Surrogate-model predictions

## wurtzite AlN (P6_3mc), B interstitial migration, charge state +1
estimated r²SCAN results
migration barrier: 1.28 eV

## wurtzite BeO (P6_3mc), Au interstitial migration, charge state +1
ML-predicted r²SCAN results
migration barrier: 0.77 eV

## ordered Hf0.5Zr0.5O2 (Pc), Re atom occupying a Zr lattice site next to an O vacancy, chemically ordered alloy
ML-estimated HSE results
remark: shallow levels aren't counted
transition level above valence band (+5/+4): 2.28 eV

## sinoite (N2OSi2), P atom occupying a Si lattice site next to a Cu interstitial defect
ML-estimated HSE results
binding energy (positive if they attract) (Fermi level at mid-gap): -0.42 eV